Properties predicted by machine learning for real and hypothetical materials.

[ML-r2SCAN+rVV10] Sn3RbCs11Cl24 (F-43m) (remark: without LO-TO splitting): highest Γ-point phonon frequency = 306 cm^-1
[ML-DFT-r2SCAN] Ti15Si2Pt13Rh3 (P31c) (remark: without LO-TO splitting): highest Γ-point phonon frequency = 355 cm^-1
[ML-DFT-r2SCAN] Cu2BeGeS4 (I-42m) (remark: without LO-TO splitting): highest Γ-point phonon frequency = 531 cm^-1
[ML-DFT-r2SCAN] NbO5P (R3) (remark: without LO-TO splitting): highest Γ-point phonon frequency = 1165 cm^-1